Machine-learning estimates, not calculations

## CdTe [#216], diffusion of interstitial Ru, zinc-blende, q=0
ML-r2SCAN results
migration barrier: 0.75 eV

## TiO2 [P42/mnm], Ni migration by the interstitial mechanism, rutile, charge +4
estimated r2SCAN results
migration barrier: 1.55 eV

## HfO2 [#29], V_{O}-mediated N_{O} diffusion, polar orthorhombic, q=-1
surrogate r2SCAN results
migration barrier: 2.73 eV

## diamond cubic Si, Pd_{Si}–N_{i} complex
ML-predicted HSE06 results
remark: shallow levels aren't counted
(−1/0) defect level above the top of the valence band: 0.75 eV

## TiC [#225], V_{C}-mediated In_{C} diffusion, rock-salt
estimated r2SCAN results
migration barrier: 5.53 eV

## zinc-blende InP [F-43m], Na on In's site next to Zn on In's site
ML-predicted HSE06 results
pairing energy for Na_{In}^{-2} + Zn_{In}^{-1} ⇌ (Na_{In}-Zn_{In})^{-3} (> 0 is attractive): -0.55 eV

## InGaZnO4 [#10], Fe_{Zn}–Ga_{Zn} complex, atomically ordered alloy
ML-estimated HSE06 results
pairing energy for Fe_{Zn}^{0} + Ga_{Zn}^{+1} ⇌ (Fe_{Zn}-Ga_{Zn})^{+1} (> 0 is attractive): 0.09 eV

## monoclinic ZrO2, Fe_{Zr}–V_{O} complex
estimated HSE06 results
remark: shallow levels aren't counted
(+2/+3) defect level above the top of the valence band: 0.33 eV

## alpha-quartz GeO2, In_{Ge}–Sc_{Ge} complex
ML-estimated HSE06 results
pairing energy for In_{Ge}^{0} + Sc_{Ge}^{0} ⇌ (In_{Ge}-Sc_{Ge})^{0} (> 0 is attractive): 1.05 eV

## GaAs [F-43m], Co migration by the interstitial mechanism, zinc-blende, charge +2
ML-HSE06 results
migration barrier: 0.56 eV

## 2H-MoS2, Al_{Mo}–N_{S} complex
ML-estimated HSE06 results
remark: shallow levels aren't counted
(−3/−2) defect level below the bottom of the conduction band: 0.38 eV

## h-BN [#194], F_{i}–K_{i} complex
ML-HSE06 results
pairing energy for F_{i}^{-1} + K_{i}^{+1} ⇌ (F_{i}-K_{i})^{0} (> 0 is attractive): 1.82 eV

## HfSiO4 [I41/amd], W on Si's site next to Zr on Hf's site
surrogate HSE06 results
pairing energy for W_{Si}^{+1} + Zr_{Hf}^{0} ⇌ (W_{Si}-Zr_{Hf})^{+1} (> 0 is attractive): 0.11 eV

## bixbyite In2O3 [#206], Si_{In}–Ni_{i} complex
ML-estimated HSE06 results
pairing energy for Si_{In}^{+1} + Ni_{i}^{+2} ⇌ (Si_{In}-Ni_{i})^{+3} (> 0 is attractive): -0.03 eV

## rhombohedral LaAlO3, Co_{i}–Fe_{i} complex
surrogate HSE06 results
pairing energy for Co_{i}^{+2} + Fe_{i}^{+1} ⇌ (Co_{i}-Fe_{i})^{+3} (> 0 is attractive): 0.04 eV

## WSe2 [#194], diffusion of interstitial Zr, bulk 2H, q=0
ML-r2SCAN results
migration barrier: 1.67 eV

## C [#227], I_{C}–Si_{C} complex
estimated HSE06 results
pairing energy for Fermi level in the middle of the gap (> 0 is attractive): -0.37 eV

## ceria (CeO2) [Fm-3m], In on Ce's site next to Re on Ce's site
estimated HSE06 results
pairing energy for In_{Ce}^{-1} + Re_{Ce}^{0} ⇌ (In_{Ce}-Re_{Ce})^{-1} (> 0 is attractive): 0.29 eV

## β-Si3N4 [#176], P_{Si}–Sn_{Si} complex
ML-estimated HSE06 results
remark: shallow levels aren't counted
(−5/−3) defect level above the top of the valence band: 5.63 eV

## zincblende ZnSe [#216], In_{Zn}–Cu_{i} complex
ML-HSE06 results
pairing energy for In_{Zn}^{+1} + Cu_{i}^{+1} ⇌ (In_{Zn}-Cu_{i})^{+2} (> 0 is attractive): -0.31 eV

## sinoite (Si2N2O), Lu_{Si}–N_{Si} complex
surrogate HSE06 results
pairing energy for Lu_{Si}^{-1} + N_{Si}^{-2} ⇌ (Lu_{Si}-N_{Si})^{-3} (> 0 is attractive): -0.11 eV

## α-Al2O3, La_{Al}–Re_{Al} complex
estimated HSE06 results
pairing energy for La_{Al}^{0} + Re_{Al}^{+2} ⇌ (La_{Al}-Re_{Al})^{+2} (> 0 is attractive): 0.35 eV

## wurtzite GaN, Ba_{Ga}–Fe_{Ga} complex
estimated HSE06 results
pairing energy for neutral pair from neutral constituents (> 0 is attractive): 0.44 eV

## SiC [F-43m], Hf migration by the interstitial mechanism, 3C, charge +2
estimated r2SCAN results
migration barrier: 2.05 eV